Approximate values from a learned model for known or invented materials

Crystal, Symmetry, System, Method, Defect formation energy [eV]
Al2Mn3Si, "C2/m, monoclinic", "neutral vacancy on the Mn sublattice, Mn-rich", ML-r2SCAN, 1.14